Estimates, from a fitted model

Mg$_{2}$V$_{3}$Si$_{4}$ (magnesium vanadium silicide) has an ML-estimated atomic volume Ω of approximately 14.21 Å³.
P3$_{1}$21 NaDyH$_{2}$Se$_{2}$O$_{9}$ has an ML-estimated atomic volume Ω of approximately 11.85 Å³.
Sn$_{0.997}$Se$_{0.6}$O$_{0.4}$ has an ML-estimated atomic volume Ω of approximately 23.9 Å³.
Tb4Fe2Sb5 has an ML-estimated atomic volume Ω of approximately 24.4 Å³.